Rough figures, taken from calculations and perturbed at random

formula & space group & system & method & remark & result \\
\hline
bixbyite Sc2O3 & - & interstitial cobalt diffusion, q = +3 & approximate r2SCAN meta-GGA & r2SCAN's barrier changed by -0.30 eV from the smaller supercell to the larger, so it may not be converged in the cell's size; At the highest saddle the closed shell isn't the lowest electronic state; If the spin changes on the way, to 2 unpaired electrons, the barrier in r2SCAN in the smaller cell could be as low as 2.16 eV; If the spin changes on the way, to 4 unpaired electrons, the barrier in r2SCAN could be as low as 2.07 eV; If the spin changes on the way, to 4 unpaired electrons, the barrier in HSE06 could be as low as 1.94 eV & three-dimensional migration energy 2.89 eV \\
HfO2 & Pca21 & H migration by the interstitial mechanism, polar orthorhombic, charge -1 & approximate HSE06 hybrid DFT & - & migration energy (Em) parallel to [1 0 0] 0.73 eV \\
Si2N2O & Cmc21 & H migration by the interstitial mechanism, orthorhombic, charge +1 & approximate r2SCAN meta-GGA & - & migration energy (Em) parallel to [0 0 1] 1.39 eV \\
AlAs & F-43m & Se migration by the vacancy mechanism, zinc-blende, on As's site, paired with a vacancy of As, charge +2 & approximate HSE06 hybrid DFT & The guest and the vacancy have formal charges of one sign, so they may repel, and be kept together only by the definition & three-dimensional migration energy 2.24 eV \\
W & Im-3m & F migration by the interstitial mechanism, bcc & approximate r2SCAN meta-GGA & - & three-dimensional migration energy 0.36 eV \\
fluorite-type CaF2 & - & interstitial chromium diffusion, q = +3, unpaired electrons: 3 & approximate r2SCAN meta-GGA & - & three-dimensional migration energy 2.29 eV \\
zinc-blende ZnS & - & interstitial antimony diffusion, q = +1 & approximate r2SCAN meta-GGA & - & three-dimensional migration energy 0.68 eV \\
ZnSe & - & interstitial iron diffusion, q = +1, unpaired electrons: 3 & approximate r2SCAN meta-GGA & The search reached its limit of time before it had tried every likely hop, so a lower path is likelier than usual & three-dimensional migration energy 0.85 eV \\
WSe2 & P63/mmc & Be migration by the interstitial mechanism, bulk 2H, charge +2 & approximate HSE06 hybrid DFT & - & migration barrier within the (0 0 1) plane 0.72 eV \\
AlN & - & interstitial germanium diffusion, q = +4 & approximate r2SCAN meta-GGA & In r2SCAN a form with the displaced host atom further from the guest, or the host further rearranged, lies up to 0.5 eV below the lowest compact form & migration barrier within the (0 0 1) plane 2.4 eV \\
TaN & P-6m2 & Cu migration by the vacancy mechanism, WC-type, on Ta's site, paired with a vacancy of Ta & approximate r2SCAN meta-GGA & 2 of the search's elastic bands or relaxations gave no result, which could hide a lower path & migration barrier within the (0 0 1) plane 2.9 eV \\
orthorhombic YF3 & - & interstitial carbon diffusion, q = +4 & approximate r2SCAN meta-GGA & - & migration energy (Em) parallel to [0 1 0] 1.94 eV \\
rhombohedral LiTaO3 & - & interstitial zirconium diffusion, q = +4 & approximate r2SCAN meta-GGA & The r2SCAN search in the smaller supercell gave a path whose top lies 0.2 eV above this path's highest saddle in that same cell; In r2SCAN the search met a form with two or more host atoms on other elements' sites, 1.7 eV under the path's top & three-dimensional migration energy 4.05 eV \\
tetragonal SrTiO3 & - & interstitial argon diffusion, q = 0 & approximate HSE06 hybrid DFT & - & migration barrier within the (1 -1 0) plane 1 eV \\
CdTe & - & interstitial molybdenum diffusion, q = +1, unpaired electrons: 5 & approximate r2SCAN meta-GGA & - & three-dimensional migration energy 0.44 eV \\
SnO2 & P42/mnm & Au migration by the interstitial mechanism, rutile, charge +3 & approximate HSE06 hybrid DFT & - & migration energy (Em) parallel to [0 0 1] 0.65 eV \\
corundum Al2O3 & - & interstitial hafnium diffusion, q = +4 & approximate r2SCAN meta-GGA & 1 of the search's elastic bands or relaxations gave no result, which could hide a lower path & three-dimensional migration energy 4.77 eV \\
α-quartz SiO2 & - & interstitial phosphorus diffusion, q = -1 & approximate HSE06 hybrid DFT & - & migration energy (Em) parallel to [0 0 1] 1.64 eV \\
BN & F-43m & Sb migration by the interstitial mechanism, zinc-blende, charge +3 & approximate r2SCAN meta-GGA & r2SCAN's barrier changed by -0.38 eV from the smaller supercell to the larger, so it may not be converged in the cell's size & three-dimensional migration energy 5.68 eV \\
anatase TiO2 & - & interstitial nickel diffusion, q = +2, unpaired electrons: 2 & approximate HSE06 hybrid DFT & - & three-dimensional migration energy 0.98 eV \\
C54 TiSi2 & - & interstitial carbon diffusion & approximate r2SCAN meta-GGA & - & migration energy (Em) parallel to [1 0 0] 1.17 eV \\
wurtzite BeO & - & vacancy-mediated sodium diffusion on the beryllium sublattice, q = -3 & approximate HSE06 hybrid DFT & The guest and the vacancy have formal charges of one sign, so they may repel, and be kept together only by the definition & migration barrier within the (0 0 1) plane 1.71 eV \\
rutile GeO2 & - & interstitial iron diffusion, q = +2 & approximate r2SCAN meta-GGA & At the highest saddle the closed shell isn't the lowest electronic state; If the spin changes on the way, to 4 unpaired electrons, the barrier in r2SCAN could be as low as 0.62 eV; If the spin changes on the way, to 2 unpaired electrons, the barrier in r2SCAN in the smaller cell could be as low as 1.18 eV & migration energy (Em) parallel to [0 0 1] 2.96 eV \\